formula, space group, system, functional, remark, trap level Et − Ev (0/1−) [eV]
ScYO3, Ibca, nitrogen at the oxygen position (N_O), ML-DFT-HSE06, further charges may be stable, 2.3
Ir2GaBiS6, P21/m, phosphorus at the sulfur position (P_S), ML-DD-RSH-CAM, further charges may be stable, 0.1
Rb2GeSe3, C2/m, germanium vacancy (V_Ge), ML-DD-RSH-CAM, further charges may be stable, 2.5
ZnYAsO, P4/nmm, neodymium at the yttrium position (Nd_Y), ML-r2SCAN with HSE06 band edges, further charges may be stable; 4f levels left out, 1.8